# Output of a DFT surrogate

With ML-r²SCAN, we obtain for Ba2SrAl9Cu2Ni2 in P3 a permittivity at 633 nm (ε1) of 1.

With ML-r²SCAN, we obtain for YCu<sub>6</sub>Sc<sub>6</sub> in Immm a permittivity at 633 nm (ε1) of -4.

Calculations on In<sub>6</sub>TiBi<sub>2</sub> in C2/m with ML-r2SCAN+rVV10 yield a permittivity at 633 nm (ε1) of -17.

With ML-r²SCAN, we obtain for SiAgGe in Ima2 a permittivity at 633 nm (ε1) of 9.

With ML-r²SCAN, we obtain for HfSc<sub>3</sub>FeO in I4<sub>1</sub>/amd a permittivity at 633 nm (ε1) of 3.

With ML-r²SCAN, we obtain for Zr<sub>21</sub>Ti<sub>10</sub>N<sub>14</sub> in Pmma a permittivity at 633 nm (ε1) of 1.

Calculations on Y<sub>4</sub>Mg<sub>3</sub>Pd in P4/mmm with ML-r²SCAN yield a permittivity at 633 nm (ε1) of -3.

Calculations on Ca<sub>4</sub>AgZn in C2/c with ML-r²SCAN yield a permittivity at 633 nm (ε1) of -11.

Calculations on BaNi<sub>2</sub>Co in Pmmn with ML-r²SCAN yield a permittivity at 633 nm (ε1) of -1.

With ML-r²SCAN, we obtain for ZnSc2Al2 in Ibam a permittivity at 633 nm (ε1) of -3.

Calculations on Si<sub>6</sub>Os<sub>7</sub>Ga<sub>16</sub> in Cm with ML-r²SCAN yield a permittivity at 633 nm (ε1) of 9.

Calculations on ZrMgAu<sub>2</sub>Si<sub>2</sub> in P-6m2 with ML-r²SCAN yield a permittivity at 633 nm (ε1) of 11.